# A fitted model's guesses

| Compound | Space group | Functional | Predicted band gap with SOC [eV] |
|---|---|---|---|
| orthorhombic Cs₂GaAsS | Pbam, orthorhombic | ML-HSE06+D3 | 2.2 |
| ZnAlBTe3S | P1 | ML-HSE06 | 2.0 |